formula  space group  system  functional  remark  result
a-Ag₇₀Ba₁₆Si₁₄ (at.%)  -  -  ML-r2SCAN with HSE06's shift  a learned potential made the glass; this method failed a lab check  predicted Tauc gap energy E_T 1.93 eV
amorphous Si87Y13 oxynitride with 30% N  -  -  ML-r2SCAN meta-GGA  a learned potential made the glass  predicted E_g including tail states 3.63 eV
Mg2Ga2O3  C2/m  -  ML-HSE06 hybrid DFT  -  predicted E_g 0.00 eV
(01-12)-oriented La₃Al₄Si₆ surface  P-3m1, #164  -  ML-r2SCAN meta-GGA  -  electron work function 3.77 eV
Rb2Tc3Se6  C2/c  -  ML-r2SCAN+rVV10  -  effective mass of a hole (m*_h) 1.69 m_e
melt-quenched amorphous Ge₁₂Si₉Te₇₉ (at.%)  -  -  ML-r2SCAN+D3  a learned potential made the glass  formation energy E_f 0.07 eV atom⁻¹
(100)-oriented ZrHfAs surface  Pnma, #62  -  ML-r2SCAN meta-GGA  -  electron work function 4.04 eV
CaFe6Pd4Au9  C2/m  -  ML-r2SCAN meta-GGA  -  electrical resistivity at 300 K 15.6 micro-ohm cm
LiCe2N3  P-3m1  neutral N vacancy, N-rich  ML-r2SCAN meta-GGA  -  defect formation energy 2.21 eV
LaCo4Sn6  I-42m  -  ML-HSE06 hybrid DFT  -  predicted E_g 0.00 eV
MnTiSiO₆  P4₂nm, #102  -  ML-r2SCAN+U  without LO-TO splitting  top zone-centre optical mode 861 cm-1
LiAgPdF₅  C2/c, #15  -  ML-r2SCAN meta-GGA  -  effective mass of electrons 3.6 m_e
Pm-3m Ti₃InN (100)/R-3m MgCN₂ (01-12)  -  -  ML-r2SCAN+rVV10 with HSE06 band edges  this method failed a lab check  Schottky barrier height for electrons 1.80 eV
(001)-oriented ScHf₂N surface  Immm, #71  -  ML-DFT (PBEsol)  -  γ_surf 1.83 J m⁻²
RbInGeCl₆  F-43m, #216  neutral In monovacancy (V_In), In-rich  ML-r2SCAN meta-GGA  -  defect formation energy 3.64 eV
Ca₁₀Ag₃Bi₂Au  I4/mmm, #139  -  ML-r2SCAN meta-GGA  -  ΔH_f -0.57 eV atom⁻¹
AlAs/In0.0625Al0.9375As on GaAs(001)  -  -  ML-HSE06 + spin-orbit coupling  this method failed a lab check  CBM of In₀.₀₆₂₅Al₀.₉₃₇₅As relative to AlAs 0.02 eV
CuGaS2  I-42d  -  ML-r2SCAN meta-GGA  -  direction-averaged phonon thermal conductivity of the isotopically pure crystal at 300 K from the Boltzmann transport equation with r2SCAN 11.4 W m-1 K-1
Mg₂SnSiAs₄  I-4, #82  interstitial H (Hᵢ), in the growth that favours it most  ML-r2SCAN+rVV10 with HSE06 band edges  further charges may be stable  ΔH_f (E_F = E_VBM + E_g/2) 1.63 eV
interface of In₀.₂₅Al₀.₂₅Ga₀.₅Sb with InP grown on In₀.₂₅Al₀.₇₅Sb(001)  -  -  ML-HSE06 + spin-orbit coupling  this method failed a lab check  VBM of In₀.₂₅Al₀.₂₅Ga₀.₅Sb relative to InP 0.56 eV
melt-quenched amorphous GeO₂–Ta₂O₅–Y₂O₃ (63 mol% GeO₂, 25.3 mol% Ta₂O₅, 11.6 mol% Y₂O₃)  -  -  ML-r2SCAN meta-GGA  a learned potential made the glass  static relative permittivity ε_r 12.2
GdMg9FeO9  R-3m  -  ML-r2SCAN meta-GGA  -  bulk modulus B 150 GPa
(11-1)-oriented NaMn₂BiTe₂S₂ surface  P2₁/m, #11  -  ML-r2SCAN+rVV10  -  γ_surf 0.40 J m⁻²
Rb₃DyBAs₂P₅  C2/m, #12  -  ML-HSE06 hybrid DFT  -  ε_inf 5.60
Sc₄Cr₂O₉  P-3c1, #165  at 300 K  ML-r2SCAN+U  -  lattice contribution to thermal conductivity in the isotopically pure limit 13.7 W m-1 K-1
CuSi₂S₂O₆F₆ homobilayer  -  -  ML-r2SCAN+rVV10  this method failed a lab check  W_sep 0.211 J m⁻²
P-3c1 Mg₄Nb₂O₉ (0001)/R-3c TeO₃ (01-12) heterojunction  -  -  ML-r2SCAN+rVV10 with HSE06 band edges  -  VBM of Mg₄Nb₂O₉ relative to TeO₃ 1.94 eV
Cs₄Hf₆BBr₁₇  P-42₁m, #113  -  ML-HSE06 hybrid DFT  -  predicted E_g 1.49 eV
Tl₃Co deposited on HfSiO₄, with 7 O/nm² at the interface  -  -  ML-r2SCAN meta-GGA  a learned potential made the glass; this method failed a lab check  Φ_m,eff 4.87 eV
bilayer Fe2Te2Se  -  -  ML-r2SCAN+rVV10  this method failed a lab check  W_sep 0.341 J m⁻²
YIr₄P₂  Pnma, #62  -  ML-r2SCAN meta-GGA  -  ΔH_f -0.85 eV atom⁻¹
CoPd deposited on SiO₂  -  -  ML-r2SCAN meta-GGA  a learned potential made the glass  unrelaxed W_sep 0.48 J m⁻²